## orthorhombic Ni2Pt3(011) [Immm]
ML-DFT (r2SCAN) results
work function: 4.99 eV